Estimated by a model fitted to DFT

formula; theory; remark; work of separation [J/m²]
CaZn2As2(10-11) with a HoTl(110) overlayer; ML-predicted r²SCAN+rVV10; this method failed a lab check: work of separation; 1.25
InP(110) with a NbSe3(001) overlayer; ML-predicted r²SCAN+rVV10; this method failed a lab check: work of separation; 0.53
WC(11-20) with a PrMg(110) overlayer; ML-predicted r²SCAN+rVV10; -; 3.14
P42/mnm CoF2(110) on P42/mnm SnO2(110); ML-predicted r²SCAN+rVV10; -; 2.14
Pm-3m ScPt3(110) on Fd-3m ZnAl2O4(100); ML-predicted r²SCAN+rVV10; this method failed a lab check: work of separation; 2.56
PrMg2(100) with a Mg(10-10) overlayer; ML-predicted r²SCAN+rVV10; -; 1.56
FePt(001) with a NiGe(011) overlayer; ML-predicted r²SCAN+rVV10; -; 3.05
CdTe(111)B with a Tc(0001) overlayer; ML-predicted r²SCAN+rVV10; this method failed a lab check: work of separation; 1.93
Li2CN2(101) with a Ta2Ni(110) overlayer; ML-predicted r²SCAN+rVV10; this method failed a lab check: work of separation; 1.3
P4/nmm HfSiS(001) on I-42d CaGeN2(001); ML-predicted r²SCAN+rVV10; this method failed a lab check: work of separation; 0.71
P4/mmm TiAl(110) on Fm-3m ZrN(100); ML-predicted r²SCAN+rVV10; -; 2.01
Fm-3m Pb(111) on Cmc21 WP2(010); ML-predicted r²SCAN+rVV10; -; 1.09